Estimates, from a fitted model

Columns: ML-estimated enthalpy of formation [eV/atom]; ML-estimated volume per atom [Å³ per atom]
strontium thorium selenide (Sr₂ThSe₆) -1.69, 27.8
CoPo (F-43m, no. 216) 0.00, 20.2
U2Sb2S -1.03, 25.8
Hf₀.₈U₀.₂SiO₄ -3.48, 11.55
Si3Np -0.40, 16.69
potassium uranium oxide (K₄UO₅) -2.53, 18.04
Pu₄Sn₉ intermetallic -0.53, 25.3
U1.17Ti1.83O6 -3.47, 12.46
uranium silver oxide (UAg₂O₄) -1.97, 14.49
thorium scandium fluoride (ThSc₃F₁₃) -4.30, 14.97
americium chromium oxide (AmCrO₃) -3.01, 11.29
Pu2Si3 -0.62, 19.16
PuTe2 -1.22, 28.8
ErPo (Fm-3m, no. 225) -1.29, 30.0
sodium uranium sulfide (NaUS₃) -1.57, 24.0
uranium iron oxide (UFe₂O₆) (C2/m, no. 12) -2.42, 11.94
NpB3 -0.53, 11.04
ThMn₅ intermetallic (P6/mmm, no. 191) -0.11, 16.13
LaPaAl₁₃SbRh -0.40, 18.81
Th₂Nb₅In₃Co₇ intermetallic -0.26, 16.96
YbU₂ intermetallic 0.01, 25.8
cobalt protactinium bromide (Co₂Pa₃Br₁₉) -1.33, 32.1
Gd₂U intermetallic -0.01, 29.8
USb₁.₇O₀.₃ -1.02, 24.9
Th₃P₅Pb₁₂ -0.46, 27.8
RaAl₂GeO₄F₄ -3.35, 12.90
uranium germanide (UGe) -0.50, 22.8
magnesium plutonium oxide (MgPuO₃) -3.31, 12.09
plutonium bromide (PuBr₃) -2.03, 29.3
AcH2 -0.69, 16.83
plutonium titanium oxide (PuTi₂O₆) -3.38, 11.98